Properties predicted by machine learning for known or invented materials (not first-principles results):

We ran ML-r2SCAN meta-GGA on SrPtBiIn2 in I4mm and found that its K_0 is 60 GPa.